Properties predicted by machine learning for materials that may not exist (not first-principles results)

When Ta3MnNbZn3Ru2 (Cmmm, #65) is calculated with ML-r²SCAN, the resistivity times mean free path along best axis is 17.4 ×10⁻¹⁶ Ω m². When Ga2CoPd (P4/mmm, #123) is calculated with ML-r²SCAN, the permittivity at 633 nm (ε1) is 1.4.